Q: What does ML-r2SCAN give for ZrW24Mo7 in Fm-3m?
A: The plasma frequency is 6.31 eV.

Q: What does ML-r2SCAN+rVV10 give for the (10-110) surface of Y8C3Se3S in R-3m?
A: The E_surf is 0.94 J/m2.

Task: estimate the ML-HSE06 result for the oxygen vacancy in SiSn3S8O24 in #14 (remark: further charges may be stable).
Answer: (+1/0) CTL above the VBM 1.99 eV

Q: What does ML-r2SCAN with HSE06 band edges give for ErAu on Ge(001) (remark: this method failed a lab check; 4f levels left out)?
A: The n-type Schottky barrier is 0.24 eV.